Q: What does ML-r2SCAN give for amorphous SiO2/HfO2 with an oxide layer of 75% Ce and 25% Bi (remark: a learned potential made the glass; this method failed a lab check; the HfO2 is largely crystalline)?
A: The Vt shift is -0.555 V.